Estimated by a model fitted to DFT

LaMg(100) (Pm-3m)/La4Ti3O12(0001) (R-3) junction
functional: ML-predicted r²SCAN+rVV10
remark: this method failed a lab check: work of separation
work of separation (WoS): 1.47 J/m2

P63/mmc Zn(0001) on P42/mnm MoO2(100)
functional: ML-predicted r²SCAN+rVV10
work of separation (WoS): 0.73 J/m2

Ni3Sn4(100) (C2/m)/Mg2NF(100) (I4_1/amd) junction
functional: ML-predicted r²SCAN+rVV10
remark: this method failed a lab check: work of separation
work of separation (WoS): 1.65 J/m2

PdTe(0001) (P6_3/mmc)/NbIr3(111) (Pm-3m) junction
functional: ML-predicted r²SCAN+rVV10
work of separation (WoS): 3.13 J/m2

RbSmO2(10-14) (R-3m)/KCl(110) (Fm-3m) junction
functional: ML-predicted r²SCAN+rVV10
work of separation (WoS): 0.4 J/m2

Cu2CdGeTe4(001) (I-42m)/TmOI(001) (P4/nmm) junction
functional: ML-predicted r²SCAN+rVV10
work of separation (WoS): 0.22 J/m2

Fm-3m Cu(100) on F-43m TbNiSb(110)
functional: ML-predicted r²SCAN+rVV10
remark: this method failed a lab check: work of separation
work of separation (WoS): 2.37 J/m2

YB2(10-10) (P6/mmm)/KBiS2(11-20) (R-3m) junction
functional: ML-predicted r²SCAN+rVV10
remark: this method failed a lab check: work of separation
work of separation (WoS): 1.58 J/m2

ErSb(100) (Fm-3m)/GdSb(100) (Fm-3m) junction
functional: ML-predicted r²SCAN+rVV10
work of separation (WoS): 1.56 J/m2

Ar(100) (Fm-3m)/Ga2O3(0001) (R-3c) junction
functional: ML-predicted r²SCAN+rVV10
work of separation (WoS): 0.2 J/m2

NdPt2(110) (Fd-3m)/YNiSb(110) (F-43m) junction
functional: ML-predicted r²SCAN+rVV10
remark: this method failed a lab check: work of separation
work of separation (WoS): 2.6 J/m2

Pm-3n Cr3Si(111) on Pm-3m Cu3Au(111)
functional: ML-predicted r²SCAN+rVV10
work of separation (WoS): 3.45 J/m2